Surrogate-model predictions

According to estimated r2SCAN+rVV10, R3m InSe(0001) on R-3m CsICl2(01-12) has a work of separation of 0.13 J/m2. According to estimated r2SCAN+rVV10, trigonal MgI2(0001) on c-BN(100) has a work of separation of 0.22 J/m2. According to estimated r2SCAN+rVV10, A15 Cr3Si(111) on trigonal SiO2(10-10) (remark: this method failed a lab check: work of separation) has a work of separation of 2.98 J/m2. At the estimated r2SCAN+rVV10 level, monoclinic Ni3Sn4(100) on L12 ThRh3(100) shows a work of separation of 3.76 J/m2. According to estimated r2SCAN+rVV10, Ni(001) on HfO2(110) (polar orthorhombic hafnia structure) (remark: this method failed a lab check: a work of adhesion's change between two substrates) has a work of separation of 2.22 J/m2. According to estimated r2SCAN+rVV10, I-42d AgGaS2(101) on R-3m SrCN2(01-12) has a work of separation of 0.66 J/m2. According to estimated r2SCAN+rVV10, C15 HfMo2(111) on orthorhombic AlGaN2(010) [wurtzite (10-10)] (remark: this method failed a lab check: work of separation) has a work of separation of 3.35 J/m2. At the estimated r2SCAN+rVV10 level, cubic CsAu(110) on cubic GaSb(100) shows a work of separation of 0.74 J/m2. At the estimated r2SCAN+rVV10 level, tetragonal NbAs(101) on tetragonal SrGa4(101) shows a work of separation of 2.11 J/m2. At the estimated r2SCAN+rVV10 level, Fm-3m Ag(100) on Pnma SrZnO2(001) (remark: this method failed a lab check: work of separation) shows a work of separation of 1.19 J/m2. At the estimated r2SCAN+rVV10 level, orthorhombic PdSi(101) on cubic RhSi(111) shows a work of separation of 3.06 J/m2. According to estimated r2SCAN+rVV10, the LaScO3(100) (orthorhombic perovskite type)–La(001) interface (remark: this method failed a lab check: a work of adhesion's change between two substrates) has a work of separation of 1.37 J/m2. According to estimated r2SCAN+rVV10, cubic Sc3InN(111) on cubic LaTe(100) has a work of separation of 1.41 J/m2. At the estimated r2SCAN+rVV10 level, tetragonal TlInTe2(110) on orthorhombic MgB4(001) shows a work of separation of 1.27 J/m2. At the estimated r2SCAN+rVV10 level, Rh(001) on VSi2(0001) (C40 structure) (remark: this method has passed no lab check, and failed one on pairs that react) shows a work of separation of 5.46 J/m2. According to estimated r2SCAN+rVV10, rhombohedral Y2C(0001) on cubic TiIr3(110) has a work of separation of 3.83 J/m2.